Surrogate-model predictions

At the surrogate r²SCAN+rVV10 level, cubic CuAu3(100) on an orthorhombic Ba2PdF6(100) substrate (remark: this method failed a lab check: work of separation) shows a work of separation of 0.77 J/m².
According to surrogate r²SCAN+rVV10, orthorhombic Sb2Se3(101) on a tetragonal LaOF(001) substrate has a work of separation of 0.47 J/m².
According to surrogate r²SCAN+rVV10, P2/c InNbO4(110) on F-43m TiNiSn(110) has a work of separation of 1.81 J/m².
At the surrogate r²SCAN+rVV10 level, orthorhombic IrSi(101) on a cubic PbS(100) substrate (remark: this method failed a lab check: work of separation) shows a work of separation of 1.31 J/m².
At the surrogate r²SCAN+rVV10 level, TaN(10-11) [P-62m] on a cubic MgAu(111) substrate shows a work of separation of 2.16 J/m².
At the surrogate r²SCAN+rVV10 level, tetragonal Fe2B(001) on a monoclinic Ta2Te3(20-1) substrate shows a work of separation of 1.27 J/m².
According to surrogate r²SCAN+rVV10, TiO2(101) [I41/amd] on a cubic BP(110) substrate has a work of separation of 0.92 J/m².
At the surrogate r²SCAN+rVV10 level, tetragonal Ti5Te4(110) on a tetragonal Mn2Au(001) substrate shows a work of separation of 1.56 J/m².